A fitted model's guesses for real and hypothetical materials

[ML-r2SCAN with hybrid band edges] amorphous Al0.7P0.3O1.8 gate dielectric on 1L-MoSe2 (remark: a learned potential made the glass; this method failed a lab check): electron tunneling barrier = 2.1 eV
[ML-r2SCAN with hybrid band edges] amorphous LaYO3 on 4H-SiC (remark: a learned potential made the glass; this method failed a lab check): electron tunneling barrier = 0.0 eV
[ML-r2SCAN with hybrid band edges] amorphous Pr0.8Ta0.2O1.7 gate dielectric on silicon (remark: a learned potential made the glass; this method failed a lab check; 4f levels left out): electron tunneling barrier = 1.8 eV
[ML-r2SCAN with hybrid band edges] amorphous Hf0.7Lu0.3O1.85 gate dielectric on germanium (remark: a learned potential made the glass; this method failed a lab check): electron tunneling barrier = 2.8 eV
[ML-r2SCAN with hybrid band edges] amorphous Nd0.8Ta0.2O1.7 on GaN (remark: a learned potential made the glass; this method failed a lab check; 4f levels left out): electron tunneling barrier = 1.6 eV
[ML-r2SCAN with hybrid band edges] amorphous Zr0.8Zn0.2O1.8 gate dielectric on 4H-SiC (remark: a learned potential made the glass; this method failed a lab check): electron tunneling barrier = 0.3 eV
[ML-r2SCAN with hybrid band edges] amorphous Zr0.7Zn0.3O1.7 gate dielectric on 4H-SiC (remark: a learned potential made the glass; this method failed a lab check): electron tunneling barrier = 0.3 eV
[ML-r2SCAN with hybrid band edges] amorphous terbium(III) oxide gate dielectric on Ga2AsSb (remark: a learned potential made the glass; this method failed a lab check; 4f levels left out): electron tunneling barrier = 2.1 eV
[ML-r2SCAN with hybrid band edges] amorphous AlLuO3 gate dielectric on gallium antimonide (remark: a learned potential made the glass; this method failed a lab check): electron tunneling barrier = 2.4 eV
[ML-r2SCAN with hybrid band edges] amorphous Si0.6Hf0.4O1.6 gate dielectric on gallium nitride (remark: a learned potential made the glass; this method failed a lab check): electron tunneling barrier = 3.1 eV
[ML-r2SCAN with hybrid band edges] amorphous Ca0.8Zr0.2O1.2 gate dielectric on 1L-WSe2 (remark: a learned potential made the glass; this method failed a lab check): electron tunneling barrier = 2.7 eV
[ML-r2SCAN with hybrid band edges] amorphous TaN0.45O1.82 gate dielectric on 4H-SiC (remark: a learned potential made the glass; this method failed a lab check): electron tunneling barrier = -0.1 eV
[ML-r2SCAN with hybrid band edges] amorphous Si0.8B0.2O1.38N0.35 gate dielectric on 1L-MoSe2 (remark: a learned potential made the glass; this method failed a lab check): electron tunneling barrier = 2.6 eV
[ML-r2SCAN with hybrid band edges] amorphous Sr2La2O5 gate dielectric on gallium nitride (remark: a learned potential made the glass; this method failed a lab check): electron tunneling barrier = 1.4 eV
[ML-r2SCAN with hybrid band edges] amorphous yttrium tantalate gate dielectric on Ge7Sn (remark: a learned potential made the glass; this method failed a lab check): electron tunneling barrier = 2.6 eV
[ML-r2SCAN with hybrid band edges] amorphous Ta0.9Pr0.1O2.4 gate dielectric on 4H-SiC (remark: a learned potential made the glass; this method failed a lab check; 4f levels left out): electron tunneling barrier = 0.4 eV